Estimates from a network trained on simulations for materials that may not exist (not calculations).

When Lu2Zn2O5 (C2/m) is calculated with ML-r²SCAN, the estimated minimum direct energy gap is 2.65 eV.

We ran ML-r²SCAN on ScZn3P3 (#176) and found that its estimated minimum direct energy gap is 1.00 eV.

We ran ML-HSE on BiC3N3H6S6 (#2) and found that its estimated minimum direct energy gap is 3.22 eV.

We ran ML-r²SCAN on Ca2MgH6 (#225) and found that its estimated minimum direct energy gap is 3.38 eV.